Machine-learning estimates, not calculations

| crystal | symmetry | case | functional | result |
|---|---|---|---|---|
| zinc-blende GaAs | F-43m | nearest-neighbour pair of a single O interstitial and a single I atom replacing As | ML-predicted HSE06 | binding energy (Fermi level at mid-gap) 0.05 eV |
| zinc-blende GaP | - | nearest-neighbor pair of substitutional Li on the Ga sublattice and an Al atom occupying a Ga site | ML-HSE06 | Fermi-level-dependent binding energy at mid-gap 0.01 eV |